Estimates for ideal, clean interfaces

Crystal, Theory, Work of separation [J/m²]
tungsten diboride (0001)/scandium trialuminide (111) stack, estimated r2SCAN+rVV10, 4.8